Approximate values from a learned model for real and hypothetical materials (not calculations)

Q: What does ML-r2SCAN+rVV10 give for WSi₂N₄ monolayer contacted by Cu(100)?
A: The unrelaxed work of separation is 0.48 J/m².